Crystal  Space group  Method  Result
Tb2ZrWO8  I-4  ML-r2SCAN+SOC  valence-band spin splitting 1.88 meV
Sc8Ga12CoPd3  P63/mmc, no. 194  ML-r2SCAN meta-GGA  stiffness matrix element C12 67 GPa
La5Ti5Ga2Mo4Ru4  P1, no. 1  ML-r2SCAN meta-GGA  real dielectric function ε_1(633 nm) 1.8
junction between InAs and In0.375Al0.5625Ga0.0625As, pseudomorphic on InP(001)  -  ML-HSE06+SOC  estimated E_g(first layer) 0.323 eV
SrPtMg11  C2/m, no. 12  ML-r2SCAN meta-GGA  interband contribution to ε_2 at 1.25 eV 27.8
VAu3Zn2  P4/mmm  ML-r2SCAN meta-GGA  DOS at the Fermi level 0.338 per eV per atom
In2TaTe4  P-42m, no. 111  ML-r2SCAN+rVV10  average elastic wave velocity v_m 1.42 km s⁻¹
Sc4MgRh2  R-3m, no. 166  ML-r2SCAN meta-GGA  stiffness matrix element C44 22.5 GPa
MnZrS4  C2/m, no. 12  ML-r2SCAN+rVV10  net spin moment 0.001 Bohr magnetons per atom
NdNiAl4  P21/m  ML-r2SCAN meta-GGA  largest intraband plasma frequency 4.50 eV
SUTiO6  P312, no. 149  ML-r2SCAN meta-GGA  energy advantage of parallel spin alignment over the best alternative arrangement 1 meV per magnetic atom
BaHfMg5ZnPt9  R3m, no. 160  ML-r2SCAN meta-GGA  density of states at the Fermi level 0.353 per eV per atom